Surrogate-model predictions

Formula  Theory  Remark  Work of separation [J/m²]
CoSi2(110) on top of Cu2SnTe3(121)  surrogate r2SCAN+rVV10  -  1.43
Fm-3m Pt(110) on P4/nmm PrOCl(001)  surrogate r2SCAN+rVV10  this method failed a lab check: work of separation  0.89
Al(110) on top of BeTe(111)B  surrogate r2SCAN+rVV10  this method failed a lab check: work of separation  0.95
Tl(0001)/TiSi2(001) (C54 type) interface  surrogate r2SCAN+rVV10  this method has passed no lab check, and failed one on pairs that react  1.25